Surrogate-model predictions

formula & theory & remark & work of separation [J/m²] \\
\hline
ScNi$_{2}$ (111) [Fd-3m]/Li (110) [Im-3m] & ML-predicted r2SCAN+rVV10 & - & 2.17 \\
TbAs (100) [Fm-3m]/Bi (01-12) [R-3m] & ML-predicted r2SCAN+rVV10 & - & 0.66 \\
CdTe (110) [F-43m]/InP (110) [F-43m] & ML-predicted r2SCAN+rVV10 & - & 0.54 \\
In (101) [I4/mmm]/IrAs$_{3}$ (100) [Im-3] & ML-predicted r2SCAN+rVV10 & this method failed a lab check: work of separation & 1.52 \\
LiPd (10-10) [P-6m2]/PtSi (101) [Pnma] & ML-predicted r2SCAN+rVV10 & - & 3.35 \\
Pm-3m Ni3Si(100) on Cmcm TlI(010) & ML-predicted r2SCAN+rVV10 & this method failed a lab check: work of separation & 1.35 \\
TaC (100) [Fm-3m]/Cu$_{3}$Sn (001) [Pmmn] & ML-predicted r2SCAN+rVV10 & - & 1.62 \\
RbNdO$_{2}$ (10-14) [R-3m]/AlAs (110) [F-43m] & ML-predicted r2SCAN+rVV10 & - & 0.71 \\
Fm-3m PrH2(110) on Pm-3n Nb3Sn(100) & ML-predicted r2SCAN+rVV10 & - & 2.06 \\
Ta$_{5}$B$_{6}$ (010) [Cmmm]/PrHg (110) [Pm-3m] & ML-predicted r2SCAN+rVV10 & - & 2.96 \\
Pt$_{3}$Sn (111)/Al-terminated Ti$_{2}$AlN (0001) interface & ML-predicted r2SCAN+rVV10 & this method has passed no lab check, and failed one on pairs that react & 3.81 \\
P21/m ZrSe3(001) on Fm-3m CaS(100) & ML-predicted r2SCAN+rVV10 & - & 0.32 \\
ZrMo$_{2}$ (110) [Fd-3m]/Sb (0001) [R-3m] & ML-predicted r2SCAN+rVV10 & - & 2.48 \\
P42/mnm TaO2(100) on Pm-3m HoTl(100) & ML-predicted r2SCAN+rVV10 & - & 2.44 \\
HoMg (110) [Pm-3m]/PtCoO$_{2}$ (0001) [R-3m] & ML-predicted r2SCAN+rVV10 & - & 5.78 \\
ScSi (111) [Cmcm]/Ru$_{5}$Si$_{3}$ (010) [Pbam] & ML-predicted r2SCAN+rVV10 & - & 3.68 \\